perovskite CdO3Sn; ML-r²SCAN; average lattice thermal conductivity κL at room temperature without isotope scattering (Boltzmann transport equation, r2SCAN): 4.0 W/(m K)
Cu3S3SeV (space group R3m, #160), at 300 kelvin; ML-r²SCAN; lattice thermal conductivity κ_pure of isotopically pure material: 9.0 W/(m K)
MgGa2SnP4 (space group I-42m); ML-r²SCAN; average lattice thermal conductivity κL at room temperature without isotope scattering (Boltzmann transport equation, r2SCAN): 31.7 W/(m K)
InGaTe3 (indium gallium telluride) (space group Cc, #9); ML-r²SCAN; average lattice thermal conductivity κL at room temperature without isotope scattering (Boltzmann transport equation, r2SCAN): 2.12 W/(m K)
kieserite-type CoSO4·H2O, at 300 kelvin; ML-r2SCAN+U; lattice thermal conductivity κ_pure of isotopically pure material: 2.52 W/(m K)
Ag4BInS2Se6Y2 (space group P1, #1); ML-r2SCAN+rVV10; average lattice thermal conductivity κL at room temperature without isotope scattering (Boltzmann transport equation, r2SCAN): 0.41 W/(m K)
Ca2SnSiP4 (space group I-4); ML-r²SCAN; average lattice thermal conductivity κL at room temperature without isotope scattering (Boltzmann transport equation, r2SCAN): 1.58 W/(m K)
CuTa2F12 (copper tantalum fluoride) (space group P-1, #2), at 300 kelvin; ML-r2SCAN+rVV10; lattice thermal conductivity κ_pure of isotopically pure material: 1.25 W/(m K)
Cs3AsTe3 (space group P21/m); ML-r2SCAN+rVV10; average lattice thermal conductivity κL at room temperature without isotope scattering (Boltzmann transport equation, r2SCAN): 0.290 W/(m K)
AlRhO3 (aluminum rhodium oxide) (space group R-3, #148), at 300 kelvin; ML-r²SCAN; lattice thermal conductivity κ_pure of isotopically pure material: 32 W/(m K)
Ba35ZnO36 (barium zinc oxide) (space group Cm, #8), at 300 kelvin; ML-r²SCAN; lattice thermal conductivity κ_pure of isotopically pure material: 1.27 W/(m K)
NaO10PTa2Ti (space group Aea2, #41), at 300 kelvin; ML-r²SCAN; lattice thermal conductivity κ_pure of isotopically pure material: 2.20 W/(m K)
Al3As5Sb2Te3Y2 (space group Pbam, #55), at 300 kelvin; ML-r2SCAN+rVV10; lattice thermal conductivity κ_pure of isotopically pure material: 2.75 W/(m K)
ZrMnMoPb2O8 (space group P-1), at 300 K; ML-r2SCAN+U; lattice thermal conductivity κ_pure of isotopically pure material: 1.51 W/(m K)
K2MgTe4 (potassium magnesium telluride) (space group I-42d, #122), temperature: 300; ML-r2SCAN+rVV10; average lattice thermal conductivity κL at room temperature without isotope scattering (Boltzmann transport equation, r2SCAN): 0.44 W/(m K)
GdTiCrTeO7 (space group P2), at 300 K; ML-r2SCAN+U; lattice thermal conductivity κ_pure of isotopically pure material: 5.4 W/(m K)
Cd4SSeTe2 (space group P-421c, #114); ML-r2SCAN+rVV10; average lattice thermal conductivity κL at room temperature without isotope scattering (Boltzmann transport equation, r2SCAN): 3.4 W/(m K)
CaGa2P2 (calcium gallium phosphide) (space group P63/mmc, #194), at 300 kelvin; ML-r²SCAN; lattice thermal conductivity κ_pure of isotopically pure material: 10.2 W/(m K)
Ruddlesden-Popper BaFe2La2O7, at 300 kelvin; ML-r2SCAN+U; lattice thermal conductivity κ_pure of isotopically pure material: 4.3 W/(m K)
Ge2Li8Se7Te (space group C2/m, #12); ML-r2SCAN+rVV10; average lattice thermal conductivity κL at room temperature without isotope scattering (Boltzmann transport equation, r2SCAN): 1.33 W/(m K)
HgV2O6 (mercury vanadium oxide) (space group Cmce, #64), at 300 kelvin; ML-r²SCAN; lattice thermal conductivity κ_pure of isotopically pure material: 1.94 W/(m K)
RaCeN2 (radium cerium nitride) (space group P63/mmc, #194), at 300 kelvin; ML-r²SCAN; lattice thermal conductivity κ_pure of isotopically pure material: 3.16 W/(m K)
Ga2Ni3O8Pb (space group I-4, #82), at 300 kelvin; ML-r2SCAN+U; lattice thermal conductivity κ_pure of isotopically pure material: 11.0 W/(m K)
BiF2O2Y (space group Pm, #6); ML-r2SCAN+rVV10; average lattice thermal conductivity κL at room temperature without isotope scattering (Boltzmann transport equation, r2SCAN): 3.8 W/(m K)
H10C14BrN2Cl3O2 (space group P212121); ML-r²SCAN; average lattice thermal conductivity κL at room temperature without isotope scattering (Boltzmann transport equation, r2SCAN): 1.01 W/(m K)
C6H5ClN2O (space group P21/c, #14), temperature: 300; ML-r²SCAN; average lattice thermal conductivity κL at room temperature without isotope scattering (Boltzmann transport equation, r2SCAN): 1.57 W/(m K)
Ba2ZnHfS5 (barium zinc hafnium sulfide) (space group Cmc21, #36), at 300 kelvin; ML-r2SCAN+rVV10; lattice thermal conductivity κ_pure of isotopically pure material: 1.94 W/(m K)
PbPdTeO6 (space group P-31c), at 300 K; ML-r²SCAN; lattice thermal conductivity κ_pure of isotopically pure material: 5.9 W/(m K)
Ca2YAgS4 (space group P2/m); ML-r²SCAN; average lattice thermal conductivity κL at room temperature without isotope scattering (Boltzmann transport equation, r2SCAN): 1.49 W/(m K)
Cs3TlTe3 (cesium thallium telluride) (space group P213, #198), temperature: 300; ML-r2SCAN+rVV10; average lattice thermal conductivity κL at room temperature without isotope scattering (Boltzmann transport equation, r2SCAN): 0.240 W/(m K)
V2O5 (vanadium oxide) (space group P-1, #2), at 300 kelvin; ML-r²SCAN; lattice thermal conductivity κ_pure of isotopically pure material: 4.5 W/(m K)
NiHf3O8 (nickel hafnium oxide) (space group P1, #1), at 300 kelvin; ML-r2SCAN+U; lattice thermal conductivity κ_pure of isotopically pure material: 8.2 W/(m K)